Surrogate-model predictions

Within ML-r2SCAN+rVV10, MgTe(101̄0) grown on CrSBr(001) is found to have a work of separation of 0.17 J/m^2. Cu₂HgGeS₄(110) grown on As₂Se₃(010) was studied in ML-r2SCAN+rVV10, where its work of separation equals 0.38 J/m^2. Pnma Ni2Si(001) on Cc Cu2SiS3(010) was studied in ML-r2SCAN+rVV10 (remark: this method failed a lab check: work of separation), where its work of separation equals 2 J/m^2. BiOF(001) grown on BaZrO₃(100) was studied in ML-r2SCAN+rVV10, where its work of separation equals 0.86 J/m^2. P63/mmc Ta4AlC3(0001) on Fd-3m LaRh2(100) was studied in ML-r2SCAN+rVV10, where its work of separation equals 4.15 J/m^2. SrHfO₃(010) grown on CaHI(001) was studied in ML-r2SCAN+rVV10, where its work of separation equals 0.4 J/m^2. CaZn₂As₂(101̄1) grown on Zn₂V₂O₇(111) was studied in ML-r2SCAN+rVV10, where its work of separation equals 0.94 J/m^2. Within ML-r2SCAN+rVV10, Cu₃Sn(100) grown on SbI₃(101̄1) (remark: this method failed a lab check: work of separation) is found to have a work of separation of 0.74 J/m^2. I4/mcm Hf2Si(101) on Pbam Ru5Si3(100) was studied in ML-r2SCAN+rVV10, where its work of separation equals 4.98 J/m^2. hexagonal BN(0001) grown on Rb₂TeCl₆(111) was studied in ML-r2SCAN+rVV10, where its work of separation equals 0.29 J/m^2. Within ML-r2SCAN+rVV10, MgF₂(100) grown on NaF(100) is found to have a work of separation of 0.27 J/m^2. P21 Te2O5(100) on P63/mmc MoTe2(0001) was studied in ML-r2SCAN+rVV10, where its work of separation equals 0.35 J/m^2. CoPt(101) grown on Sr₂ZnN₂(001) was studied in ML-r2SCAN+rVV10 (remark: this method failed a lab check: work of separation), where its work of separation equals 1.25 J/m^2. MoN(101̄1) grown on LaPt₂(110) was studied in ML-r2SCAN+rVV10, where its work of separation equals 3.1 J/m^2. P63/mmc Zr(10-10) on P63mc ZnO(10-10) was studied in ML-r2SCAN+rVV10 (remark: this method failed a lab check: work of separation), where its work of separation equals 3.51 J/m^2. Within ML-r2SCAN+rVV10, PtS(101) grown on Ba₂HfS₄(001) is found to have a work of separation of 1.01 J/m^2.